Approximate values: calculated results with some random noise added.

Note on a nearest-neighbor Re<sub>Mo</sub>–O<sub>S</sub> pair in 2H-MoS<sub>2</sub> (remark: at or just beyond a band edge in HSE06): (0/−1) level relative to the valence band maximum with approximate r2SCAN is about 1.38 eV.
Next is a nearest-neighbor W<sub>Hf</sub>–Lu<sub>Hf</sub> pair in monoclinic HfO<sub>2</sub>, where approximate HSE06 puts the binding energy of the complex (neutral defects, isolated defects minus complex) at 2.79 eV.
Based on approximate HSE06, the metastable (−4/−5) level's depth below the conduction band minimum for a nearest-neighbor Si<sub>Hf</sub>–F<sub>O</sub> pair in HfZrO<sub>4</sub> (Pc, ordered mixed crystal) (remark: some electrons of F_O–Si_Hf(-5) may be the host's own; F_O–Si_Hf(-5) may not be converged) is estimated at -0.17 eV.
The approximate r²SCAN+rVV10 with HSE06 band edges result for the valence band offset E<sub>v</sub>(GaN) − E<sub>v</sub>(Ag<sub>2</sub>MoO<sub>4</sub>) of cubic GaN(110) deposited on Ag<sub>2</sub>MoO<sub>4</sub>(110) is about 0.15 eV.
We consider SrO<sub>2</sub>(001) deposited on NaInSe<sub>2</sub>(10-14), for which the approximate r²SCAN+rVV10 with HSE06 band edges valence band offset E<sub>v</sub>(SrO<sub>2</sub>) − E<sub>v</sub>(NaInSe<sub>2</sub>) is about -0.69 eV.
If approximate r2SCAN is used for Hf on Si's site next to a vacancy of O in alpha-quartz SiO2 (P3221), the resulting (0/−1) level relative to the valence band maximum is about 6.1 eV.
The predicted energy at the substitutional site in the third Si atomic layer relative to the main interface site for Ga substituting for Ge or Si at the Ge/Si(111) heterointerface (1.95×10¹⁴/cm²), using approximate r2SCAN, is 0.40 eV.
